a film of Lu2Sn2O7(110) on RuTe2(110) was studied in ML-r2SCAN+rVV10 with HSE06 band edges, where its VBO (Lu2Sn2O7 relative to RuTe2) equals -2.12 eV.